* amorphous aluminum lanthanum oxide (La/(Al+La) = 0.06): ML-r²SCAN with HSE06's shift (remark: a learned potential made the glass; this method failed a lab check) estimated optical band gap Eg from the Tauc plot 6.2 eV
* amorphous Ge–Si–Sb–Te–Se (20 at.% Ge, 20 at.% Si, 17 at.% Sb, 15 at.% Te and 28 at.% Se): an ML model of a learned potential mass density (ρ) 4.5 g/cc
* amorphous Ti0.46Ta0.45Hf0.09Ox: ML-r²SCAN+rVV10 (remark: a learned potential made the glass) energy of formation -3.2 eV atom⁻¹
* Sr2ZnO2Br2 in C2/m: ML-HSEsol optical permittivity ε_opt 3.4
* amorphous Ge27As42Te31: ML-r²SCAN with HSE06's shift (remark: a learned potential made the glass; this method failed a lab check) estimated optical band gap Eg from the Tauc plot 0.6 eV
* amorphous ZrYOx (Zr:Y = 80:20): ML-r²SCAN with HSE06's shift (remark: a learned potential made the glass; this method failed a lab check) estimated optical band gap Eg from the Tauc plot 5.1 eV
* Th3Zn6Ag3As3O7 in P2: ML-r²SCAN estimated VBM–CBM gap 0.0 eV
* triclinic Ir2CuCd2ScSe7 in P-1, #2: ML-r²SCAN static relative permittivity 19
* hexagonal Sc4YN5 in P6_3/mmc, #194: ML-GW (G₀W₀@r²SCAN) estimated VBM–CBM gap 1.1 eV
* Li2Cr2O7 in P-1, neutral Li vacancy, Li-rich: ML-r²SCAN E_f 5.8 eV
* single-layer antimonene on an Au (111) electrode: ML-r²SCAN+rVV10 unrelaxed work of separation W_sep 0.9 J/m2
* Pd2PtCu3 in Cmmm, (120) surface: ML-r²SCAN work function 5.0 eV
* Ca2Ir3Si in R-3m, neutral Si vacancy, Si-rich: ML-LDA E_f 3.4 eV
* P63/mmc Ti3AlC2(0001) on R3m Sb2TeSe2(0001): ML-r²SCAN+rVV10 with HSE06 band edges (remark: this method failed a lab check) Ec − EF at the interface -0.2 eV
* F-43m GaP(100) on P2/c ZnWO4(111): ML-r²SCAN+rVV10 with HSE06 band edges VBO (GaP relative to ZnWO4) 3.3 eV
* cubic CdSe (110) on rhombohedral InSe (0001): ML-r²SCAN+rVV10 with HSE06 band edges VBO (CdSe relative to InSe) -0.3 eV
* Hg0.5625Mg0.4375Se0.1875Te0.8125–HgMgTe (Hg content 56.25%) heterointerface, pseudomorphic on CdSe0.0625Te0.9375(001): ML-HSE06 + spin-orbit coupling (remark: this method failed a lab check) VBO (Hg0.5625Mg0.4375Se0.1875Te0.8125 relative to Hg0.5625Mg0.4375Te) 0.0 eV
* amorphous Si0.71Y0.15P0.14Ox: ML-r²SCAN+rVV10 (remark: a learned potential made the glass) energy of formation -3.0 eV atom⁻¹
* K (110)/Mo2C (111): ML-r²SCAN+rVV10 (remark: this method failed a lab check) work of separation W_sep 1.2 J/m2
* LaAl0.75Sc0.25O3–AgTa0.25Nb0.75O3 heterointerface, pseudomorphic on LaAl0.25In0.75O3(001): an ML model of a dielectric-dependent hybrid + spin-orbit coupling (remark: this method failed a lab check) VBO (LaAl0.75Sc0.25O3 relative to AgTa0.25Nb0.75O3) -0.7 eV
* tetragonal EuMg8Cd11Ge8Pd10 in I4/m, #87: ML-r²SCAN plasma frequency ωp 3.5 eV
* Tb2O3 in C2/m, (100) surface, from the bulk band edges: ML-HSE (remark: 4f levels left out) ionization potential (IP) 6.5 eV
* cubic W in Pm-3n, #223, isolated Te solute atom: ML-r²SCAN solution energy relative to the elemental solute 3.0 eV
* tetragonal Ba2CaSrF8 in I-4, #82: ML-r²SCAN estimated VBM–CBM gap 7.5 eV
* hexagonal Li2S2 in P6_3/mmc, #194, Li_i diffusion, ion charge: 1, path: the easiest: ML-r²SCAN on a learned potential's paths diffusion barrier 0.3 eV
* orthorhombic Bi2AuBa in Cmcm, #63: ML-GGA-PBEsol intrinsic resistivity at 300 K 53 μΩ cm
* tetragonal Ag4CaSi8 in I4/mmm, #139: ML-r²SCAN, from the Fermi surface average plasma frequency 4.1 eV
* triclinic Pt10Pd3Mo2Sn6 in P-1, #2: ML-r²SCAN ΔHf -0.4 eV atom⁻¹
* rhombohedral RbLaO2 (10-14) covered by tetragonal Pd4S (100): ML-r²SCAN+rVV10 with HSE06 band edges (remark: this method failed a lab check) Ec − EF at the interface 2.5 eV
* tetragonal V3Se3I in P4_22_12, #94: ML-r²SCAN static relative permittivity 14
* trigonal La2Pd in P-3m1, #164, neutral V_Pd, palladium chemical potential at its upper limit: ML-r²SCAN+rVV10 E_f 2.1 eV
* In0.9375Ga0.0625As0.125P0.875/ZnSe on GaAs0.5P0.5(110): ML-HSE06 + spin-orbit coupling (remark: this method failed a lab check) CBO (ZnSe relative to In0.9375Ga0.0625As0.125P0.875) 0.5 eV